Machine-learning estimates, not calculations

At the surrogate r²SCAN+rVV10 level, Pbam Y4C5(110) on Pnma GeS(100) (remark: this method failed a lab check: work of separation) shows an ideal work of separation of 1.26 J m⁻².
According to surrogate r²SCAN+rVV10, a NdCuS2(001)/Na2HgO2(110) junction has an ideal work of separation of 0.65 J m⁻².
At the surrogate r²SCAN+rVV10 level, Fm-3m PrH2(111) on I41/amd HfSiO4(101) (remark: this method failed a lab check: work of separation) shows an ideal work of separation of 1.27 J m⁻².
According to surrogate r²SCAN+rVV10, a hafnium digermanide (001)/bismuth telluride (0001) junction (remark: this method failed a lab check: work of separation) has an ideal work of separation of 0.56 J m⁻².